Estimates, from a fitted model

For each compound: ML-estimated bandgap [eV]; ML-estimated Debye temperature [kelvins]
Na$_{4}$CuBi$_{2}$PtO$_{7}$, 1.61, 280
Li$_{7}$Hf$_{2}$C$_{3}$N$_{9}$, 3.70, 409
RbSc(SO3)2, 5.47, 325
YCuSO, 2.99, 351
Cu$_{2.07}$Zn$_{0.98}$Cd$_{0.08}$Ge$_{0.86}$Te$_{0.1}$S$_{4}$, 2.09, 333
AlAs$_{0.29}$P$_{0.71}$, 2.24, 476
Sr$_{3}$InTe$_{4}$Cl, 2.07, 182
Na$_{6}$ZnS$_{4}$, 3.44, 335
LuV0.98P0.02O3, 1.60, 446
Cs$_{2}$Mg$_{3}$S$_{4}$, 4.36, 245
MgPb$_{2}$WS$_{6}$, 1.70, 199
Dy$_{2}$GeTe$_{5}$, 0.45, 190
LiCl$_{0.25}$F$_{0.75}$, 10.34, 582
HfO$_{1.98}$S$_{0.02}$, 5.67, 477
Rb$_{2}$Ni$_{2}$(SO$_{4}$)$_{3}$, 4.30, 385
NaLiZnSe2 (P-3m1), 2.64, 273